According to ML-r²SCAN, Y3Al2Ga3O12 [P-1] has a directionally averaged lattice thermal conductivity κ_l at 300 K for a monoisotopic composition (Peierls–Boltzmann equation, r2SCAN) of 8.7 W/m-K. According to ML-r2SCAN on a learned potential's paths, migration of the O vacancy in Bi2 Cu1 O4 [I4/mmm, tetragonal] (ion charge: -2, path: the easiest) has a migration barrier of 0.64 eV. At the ML-r2SCAN+rVV10 level, amorphous 34.2Bi2O3–32.2MgO–17.4SiO2–16.1TiO2 (mol%) (remark: a learned potential made the glass) shows a mass density (ρ) of 6.57 g/cm^3. At the ML model of the study of adsorption in HSE06 (starting from r2SCAN's structures) level, a Hf1 N1 Si1(100) slab [P4/nmm, tetragonal] shows an oxygen adsorption energy calculated with the HSE06 hybrid functional of -1.63 eV. At the ML-r²SCAN level, the Cd_Al–Al_Cd double antisite in Al2 B2 Cd1 O7 [R32, rhombohedral] (charge: 0) shows a close anti-site pair energy of 2.73 eV. According to ML-r2SCAN+rVV10 with HSE06 band edges, lead(111) in contact with rutile-structured germanium dioxide (100) has a φ_Bn of -0.32 eV. At the ML-r²SCAN level, As4 Cd3 Sr2 Zn1 [P2, monoclinic] shows a directionally averaged lattice thermal conductivity κ_l at 300 K for a monoisotopic composition (Peierls–Boltzmann equation, r2SCAN) of 1.13 W/m-K. At the ML-r2SCAN+rVV10 level, a-S42Ge20Se38 (remark: a learned potential made the glass) shows a modulus of elasticity in tension of 12.0 GPa.